Estimates, from a fitted model

For each compound: ML-estimated highest optical phonon frequency [cm⁻¹]; ML-estimated bulk modulus K [GPa]; ML-estimated shear modulus G [GPa]; ML-estimated formation enthalpy [eV/atom]; ML-estimated Debye temperature [K]
Cu₃DyK₂S₄: 320 50 26.1 -1.21 280
orthorhombic GeO₄S (Pnna): 1100 22 17.0 -1.53 300
SrLu2NiO5: 780 150 79 -3.08 370
B₄EuFe₃S₁₂: 890 53 24.5 -0.79 320
K₀.₉₂Na₀.₀₈NH₂: 3000 17 11.1 -0.34 320
AgCsO₂: 650 27 11.3 -0.81 170
C₆Cs₂MnN₆Rb: 2100 20 8.8 -0.22 180
Pt₂S₇Yb₂: 370 61 30.4 -1.11 230
BeSnAs2: 550 70 43.4 -0.19 350
ClEu₄F₁₇Sn₂: 560 55 24.8 -3.50 280
LaPrSe2O: 390 75 34.4 -2.80 250
Li₃Re₃S₁₈Se₂Sn₈: 420 34 18.5 -0.64 220
LuNi₂O₆Sb: 720 180 85 -2.10 480
Cl₁₂CsEu₃Pb: 300 24 10.5 -2.24 160
K₂Na₂Nd₄O₁₃Ta₂: 760 90 47.2 -3.15 370
SSbSe: 350 27 15.1 -0.24 190